Estimated by a model fitted to DFT

When Mg on C's site next to interstitial F in C (space group Fd-3m) is calculated with estimated hybrid DFT (HSE06) (remark: shallow levels aren't counted), the transition level above valence band (+1/0) is 0.22 eV. We ran ML-estimated hybrid DFT (HSE06) on N on O's site next to Ti on Sn's site in rutile SnO2 (space group P42/mnm) (remark: shallow levels aren't counted) and found that its transition level above valence band (+4/+3) is 0.72 eV. We ran ML-predicted hybrid DFT (HSE06) on a Zr vacancy defect neighboring N replacing O (VZr–NO) in m-ZrO2 (remark: shallow levels aren't counted) and found that its transition level above valence band (+1/0) is 2.49 eV. We ran surrogate hybrid DFT (HSE06) on P on Se's site next to P on Se's site in 2H-WSe2 (space group P63/mmc) (remark: shallow levels aren't counted) and found that its transition level above valence band (-1/-2) is 0.53 eV. When an interstitial Cr atom neighboring Y replacing Cd (Cr_i–Y_Cd) in CdTe is calculated with ML-hybrid DFT (HSE06) (remark: shallow levels aren't counted), the transition level above valence band (+2/+1) is 0.6 eV. When Ca replacing Al neighboring Br replacing O (CaAl–BrO) in α-Al2O3 is calculated with surrogate hybrid DFT (HSE06) (remark: shallow levels aren't counted), the transition level above valence band (+1/0) is 1.11 eV. When Si on B's site next to interstitial Cr in BN (space group F-43m) is calculated with estimated hybrid DFT (HSE06) (remark: shallow levels aren't counted), the transition level above valence band (+1/0) is 4.2 eV. We ran ML-estimated hybrid DFT (HSE06) on an interstitial F atom neighboring Re replacing C (F_i–Re_C) in 4H-SiC (remark: shallow levels aren't counted) and found that its transition level above valence band (0/-1) is 2.91 eV. We ran ML-estimated hybrid DFT (HSE06) on W replacing Al neighboring Si replacing Al (WAl–SiAl) in AlAs (remark: shallow levels aren't counted) and found that its transition level above valence band (+2/+1) is 1.14 eV. We ran ML-hybrid DFT (HSE06) on Te replacing O neighboring Fe replacing Ga (TeO–FeGa) in beta-Ga2O3 (space group C2/m) (remark: shallow levels aren't counted) and found that its transition level above valence band (+1/0) is 1.76 eV. When Lu replacing Hf neighboring Cu replacing Hf (LuHf–CuHf) in ferroelectric orthorhombic HfO2 is calculated with ML-estimated hybrid DFT (HSE06) (remark: shallow levels aren't counted), the transition level above valence band (0/-1) is 0.96 eV. We ran estimated hybrid DFT (HSE06) on Nb replacing Zn neighboring Ba replacing In (NbZn–BaIn) in monoclinic ZnGaInO4 (space group P2/m) (alloy in an ordered configuration) (remark: shallow levels aren't counted) and found that its transition level above valence band (+2/+1) is 2.47 eV. We ran surrogate hybrid DFT (HSE06) on S on N's site next to Sb on Al's site in wurtzite AlN (space group P63mc) (remark: shallow levels aren't counted) and found that its transition level above valence band (0/-1) is 4.8 eV. When Na on Si's site next to interstitial Li in β-Si3N4 (space group P63/m) is calculated with surrogate hybrid DFT (HSE06) (remark: shallow levels aren't counted), the transition level above valence band (-1/-2) is 1.87 eV. We ran surrogate hybrid DFT (HSE06) on I replacing O neighboring As replacing Mg (IO–AsMg) in MgO (remark: shallow levels aren't counted) and found that its transition level above valence band (+2/0) is 4.24 eV. When Al on Si's site next to Y on Si's site in α-quartz SiO2 (space group P3221) is calculated with estimated hybrid DFT (HSE06) (remark: shallow levels aren't counted), the transition level above valence band (+2/+1) is 0.21 eV.